Machine-learning estimates, not calculations

Si, diffusing W interstitials in charge state 0, diamond-cubic
functional: estimated r2SCAN
migration barrier: 1.93 eV

β-Si3N4, I on N's site next to interstitial Cr
functional: ML-HSE06
remark: shallow levels aren't counted
0/-1 charge-state transition energy above the VBM: 4.91 eV

cubic GaP, Te on P's site next to Te on P's site
functional: ML-estimated HSE06
binding energy when E_F lies at mid-gap: -0.41 eV

diamond-cubic Ge (space group Fd-3m), B on Ge's site next to interstitial Ni
functional: surrogate HSE06
binding energy (Fermi level at the conduction band's bottom): 0.18 eV

rutile (TiO2), nearest-neighbour configuration of substitutional Mg on the Ti site and substitutional Ta on the Ti site
functional: ML-HSE06
binding energy (positive if they attract) (Mg_Ti(0) + Ta_Ti(+1) → Mg_Ti–Ta_Ti(+1)): 0.14 eV

C (space group Fd-3m), boron on the carbon site paired with substitutional silicon on the carbon sublattice
functional: surrogate HSE06
energy gain upon B_C(-1) + Si_C(0) → B_C–Si_C(-1): -1.37 eV

hexagonal GaN, barium substituting for gallium next to magnesium on the gallium site
functional: ML-predicted HSE06
binding energy (positive if they attract) (Ba_Ga(-1) + Mg_Ga(-1) → Ba_Ga–Mg_Ga(-2)): -0.35 eV

InGaZnO4 (space group P2/m), nearest-neighbor pair of a F interstitial and a Si_Zn substitution, an ordered alloy
functional: surrogate HSE06
stabilization energy of the pair in Si_Zn(+2) + F_i(0) → Si_Zn–F_i(+2): 0.08 eV

zinc-blende InP (space group F-43m), La on In's site next to Mo on In's site
functional: ML-HSE06
remark: shallow levels aren't counted
ε(+1/0) referenced to the valence band edge: 1.12 eV

monoclinic HfO2, nearest-neighbor pair of a Hf interstitial and W substituting for Hf
functional: ML-estimated HSE06
remark: shallow levels aren't counted
ε(+4/+3) referenced to the valence band edge: 3 eV

zinc-blende GaAs, Ga_As-Y_Ga complex
functional: ML-HSE06
neutral complex dissociation energy: 0.33 eV

BN (space group F-43m), Li_B-V_N complex
functional: ML-HSE06
remark: shallow levels aren't counted
transition level above valence band (+1/0): 1.31 eV

Mo, O_Mo + V_Mo complex, bcc
functional: ML-r2SCAN
migration energy: 1.32 eV

monoclinic ZrO2, C at a site normally held by O next to one Sn atom in place of a host Zr atom
functional: ML-HSE06
remark: shallow levels aren't counted
position of the -2/-4 level above the VBM: 5.12 eV

hafnon, HfSiO4, niobium at a silicon site paired with niobium at a silicon site
functional: ML-estimated HSE06
remark: shallow levels aren't counted
transition level above valence band (-1/-2): 5.95 eV

bixbyite In2O3, one Sn atom in place of a host In atom and Na substituting for In on neighbouring sites
functional: ML-estimated HSE06
fixed-charge binding energy (q = 0): 0.61 eV

alpha-Al2O3 (space group R-3c), nearest-neighbor pair of a V_O vacancy and substitutional tungsten on the aluminum sublattice
functional: ML-predicted HSE06
remark: shallow levels aren't counted
-1/-2 charge-state transition energy above the VBM: 7.02 eV

wurtzite BeO, As substituting for O next to substitutional Be on the O site
functional: surrogate HSE06
remark: shallow levels aren't counted
transition level above valence band (+3/+2): 2.51 eV

quartz-type GeO2, C on interstitial sites [0]
functional: ML-predicted r2SCAN
migration barrier: 2.29 eV

α-quartz SiO2, Se at a site normally held by O and the Nb-on-Si substitution on neighbouring sites
functional: surrogate HSE06
remark: shallow levels aren't counted
energy of the +1/0 transition above the valence band top: 4.44 eV

HfZrO4 (space group Pc), substitutional arsenic on the hafnium sublattice next to substitutional tungsten on the hafnium sublattice, an ordered alloy
functional: ML-HSE06
Fermi-level-dependent binding energy at the conduction band's bottom: -0.89 eV

wurtzite AlN (space group P63mc), single Zr atom replacing Al paired with substitutional Fe on the Al site at nearest-neighbour distance
functional: surrogate HSE06
remark: shallow levels aren't counted
+1/0 level, VBM-referenced: 2.61 eV

cubic Y2O3 (space group Ia-3), O vacancy and the Mo_Y substitutional defect on neighbouring sites
functional: ML-HSE06
remark: shallow levels aren't counted
transition level above valence band (-1/-2): 5.07 eV

beta-Ga2O3, 1NN complex of an empty Ga lattice site with a vacancy on the Ga sublattice
functional: surrogate HSE06
binding energy, neutral complex from neutral partners: 1.65 eV